Surrogate-model predictions (not simulated directly).

We ran ML-RPBE on the (11-1) surface plane of Fe2Ge4Zr3 (space group C2/m) and found that its RPBE ΔE_ads(*O) is -1.35 eV.
We ran ML-r²SCAN with HSE06 band edges on O-site F (FO) in yttrium molybdate (Y2Mo3O12) (space group Pba2) (remark: further charges may be stable) and found that its (+1/0) donor level above the valence band is 4.13 eV.
When Ba2PbSrTe4 (space group Pmma) is calculated with ML-r²SCAN+rVV10, the B0 is 35.5 GPa.
We ran ML-r²SCAN on a learned potential's paths on In migration by the vacancy mechanism in InRh2C2 (space group I4/mmm) (path: the easiest) and found that its migration energy is 0.98 eV.